Estimated by a model fitted to DFT

α-Al2O3, nearest-neighbour pair of one Ga atom in place of a host O atom and a single Na interstitial
functional: ML-estimated HSE06
binding energy of the +4 complex: -0.73 eV

hexagonal La2O3, F_O-Be_i pair
functional: surrogate HSE06
pair binding energy for a Fermi level at mid-gap: -0.27 eV

monoclinic ZrO2 (space group P21/c), Mg_Zr-Ni_i pair
functional: ML-estimated HSE06
binding energy for Mg_Zr(-2) + Ni_i(0) → Mg_Zr–Ni_i(-2): 0.71 eV

wurtzite AlN, Re_Al-Sc_Al complex
functional: estimated HSE06
charge-conserving binding energy for Re_Al(+3) + Sc_Al(0) → Re_Al–Sc_Al(+3): -0.07 eV

monoclinic HfO2, nearest-neighbour configuration of a single Si atom replacing O and an interstitial N atom
functional: ML-estimated HSE06
fixed-charge binding energy (q = +8): -1.59 eV

4H-SiC, 1NN complex of one S atom in place of a host Si atom with an extra Ni atom between lattice sites
functional: surrogate HSE06
remark: shallow levels aren't counted
depth of the +1/0 level below the CBM: 0.98 eV

diamond cubic Si (space group Fd-3m), Bi on Si's site next to interstitial vanadium (V, which isn't a vacancy)
functional: estimated HSE06
remark: shallow levels aren't counted
charge-state transition level (+/0) referenced to the VBM: 0.81 eV

α-quartz SiO2 (space group P3221), one F atom in an interstitial position next to a single K interstitial
functional: ML-estimated HSE06
remark: shallow levels aren't counted
E(+1/0) − E_VBM: 0.93 eV

InGaZnO4 (space group P2/m), defect pair of a substitutional Sn impurity at the Ga site and a vanadium interstitial, an ordered alloy
functional: surrogate HSE06
E_b for (Sn_Ga-vanadium_i)^4+ formed from Sn_Ga^+ + vanadium_i^3+ (positive if bound): -1.18 eV

zircon, ZrSiO4, Hf on Si's site next to P on Si's site
functional: ML-estimated HSE06
binding energy with pair and constituents neutral: 0.26 eV

wurtzite GaN, 1NN complex of substitutional P on the N site with Sr at a site normally held by Ga
functional: ML-estimated HSE06
energy gain upon P_N(0) + Sr_Ga(+1) → P_N–Sr_Ga(+1): 0.63 eV

rock-salt MgO, B on Mg's site next to Te on O's site
functional: surrogate HSE06
complex binding energy, B_Mg(+1) + Te_O(+2) → B_Mg–Te_O(+3): 1.57 eV

β-Si3N4, Mg_Si-C_i complex
functional: ML-HSE06
remark: shallow levels aren't counted
-2/-4 thermodynamic level (from VBM): 4.88 eV

germanium, Bi_Ge-Cu_i pair
functional: ML-HSE06
pair binding energy at total charge 0: -0.04 eV

β-Ga2O3, N substituting for O next to Ta on the Ga site
functional: surrogate HSE06
charge-conserving binding energy for N_O(-1) + Ta_Ga(+2) → N_O–Ta_Ga(+1): 1.27 eV

Y3Al5O12 (space group Ia-3d), Lu in interstitial configuration in charge state +3, garnet
functional: ML-predicted r2SCAN
hopping barrier for long-range diffusion: 1.48 eV